# Predictions of a model fitted to DFT (not calculations)

compound  space group  functional  max. phononic bandgap width [1/cm]
Hf4Sc3Cu4BiSe16  Imma  ML-r²SCAN  1
YCsTeSe  P2_1  ML-r2SCAN+rVV10  8
ZrSeO  P213  ML-r²SCAN  107
Zn2Fe2CuO6  Cmc2_1  ML-r2SCAN+U  7
Ga(IO3)3  P63  ML-r²SCAN  187
TaO2Br  Cmcm  ML-r2SCAN+rVV10  63
C14H24Cl12ScAs8Nb6  Fm-3m  ML-r2SCAN+rVV10  1598
CuBi5P2Se3S9  P-1  ML-r2SCAN+rVV10  127
Y2CuRhO6  P2_1/c  ML-r²SCAN  8
F4AlC3  P6_3/mmc  ML-r²SCAN  519
SnSiTe3  I-42d  ML-r2SCAN+rVV10  140
SrTiIrO6  P312  ML-r²SCAN  58
TiZn5Ir2Rh4  P-6m2  ML-r²SCAN  3
Zn3Ta  Cmcm  ML-r²SCAN  0
Ba2CuN2  I4/mmm  ML-r²SCAN  239
SnIn2  Fm-3m  ML-r²SCAN  0
Ge6CNO4  R-3m  ML-r²SCAN  113
Gd2Zr2O7 pyrochlore  -  ML-r²SCAN  75
CeGeF6  Pmc2_1  ML-r²SCAN  14
Hg6Te4SeS  R3  ML-r2SCAN+rVV10  54
Sr3YMgTi2IrO12  P-1  ML-r²SCAN  51
Rh2Sn  Pnma  ML-r²SCAN  0
Ba2YNi3O7  Pmmm  ML-r2SCAN+U  0
Eu2H3Cl  P-3m1  ML-r²SCAN  349